Estimated by a model fitted to DFT

* zinc-blende GaP, Ga-site Si with an adjacent Ga vacancy in the -2 charge state: ML-HSE06 migration enthalpy 2.66 eV
* hexagonal BN, N on B's site next to Ti on B's site: ML-estimated HSE06 binding energy associated with N_B(0) + Ti_B(-1) → N_B–Ti_B(-1) 1.85 eV
* monoclinic HfO2 (P21/c), nearest-neighbor pair of a lithium interstitial and interstitial hydrogen: ML-estimated HSE06 neutral binding energy 3.36 eV
* rutile stannic oxide, complex formed by a Br dopant on an O site and an interstitial vanadium atom: ML-predicted HSE06 binding energy for Br_O^{+} + vanadium_i^{2+} → (Br_O-vanadium_i)^{3+} (positive means attraction) -0.65 eV